Predictions of a model fitted to DFT for real and hypothetical materials (not first-principles results).

| compound | space group | case | functional | remark | result |
|---|---|---|---|---|---|
| Rh$_2$Ag$_6$Cu$_{15}$CaSr$_4$ | R$\bar{3}$m | - | ML-r2SCAN | - | estimated E$_{gap}$ 0.00 eV |
| InTm$_2$Na$_3$Se$_6$ | C2/m | Eu at the Na position ($\mathrm{Eu_{Na}}$) | ML-r2SCAN+rVV10 with HSE06 band edges | further charges may be stable; 4f levels left out | E(+/0) - E$_{VBM}$ 2.03 eV |
| La2Y3O8 | P-1 | - | ML-GW (G0W0 from r2SCAN) | - | estimated E$_{gap}$ 4.33 eV |
| PbZr$_x$Hf$_{1-x}$O$_3$ (x = 0.25)/KTa$_x$Sb$_{1-x}$O$_3$ (x = 0.5), pseudomorphic on SrTiO$_3$(001) | - | - | an ML model of a dielectric-dependent hybrid + spin-orbit coupling | this method failed a lab check | conduction band offset (KTa$_{0.5}$Sb$_{0.5}$O$_3$ relative to PbZr$_{0.25}$Hf$_{0.75}$O$_3$) 0.89 eV |
| bilayer Ga$_2$SeTe | - | - | ML-r2SCAN+rVV10 | this method failed a lab check | interfacial work of separation 0.242 J/m² |
| Bi | R-3m | dilute Ru solute | ML-r2SCAN+rVV10 | - | E$_{sol}$ relative to the pure solute element 2.42 eV |
| amorphous B$_{0.8}$Sc$_{0.2}$O$_{1.5}$/germanium gate stack | - | - | ML-r2SCAN with hybrid band edges | a learned potential made the glass; this method failed a lab check | conduction band offset (B$_{0.8}$Sc$_{0.2}$O$_{1.5}$ relative to Ge) 4.26 eV |
| (010) Au$_5$Pd$_5$V$_2$ surface | Pmn2$_1$ | - | ML-RPBE | - | work function φ 4.73 eV |